Estimates for ideal, clean interfaces

estimated r2SCAN+rVV10 predicts that a film of BaI₂(101) on Ta₂O₅(100) has a work of separation of 0.48 J/m2.
estimated r2SCAN+rVV10 predicts that a film of Pd₁₃Te₃(100) on PbS(100) (remark: this method failed a lab check: work of separation) has a work of separation of 1.44 J/m2.